Crystal	Functional	Density [g/cm³]
glassy Si0.71Al0.29O1.35N0.34	an ML model of a learned potential	2.56
glassy SiO2–MgO–Al2O3–SrO (58.4 mol% SiO2, 23.8 mol% MgO, 8.1 mol% Al2O3, 9.7 mol% SrO)	an ML model of a learned potential	2.69
amorphous As73Sc21Al6 oxide	an ML model of a learned potential	3.55
amorphous Al37Si35Y28 oxynitride with 31% N	an ML model of a learned potential	3.63